ML estimates for materials that may not exist:

Crystal	Space group	Functional	Square of the maximum thickness-mode electromechanical coupling factor [%]
C$_2$H$_2$ThO$_4$	P4$_3$2$_1$2, #96	ML-r2SCAN+rVV10 and r2SCAN	0.0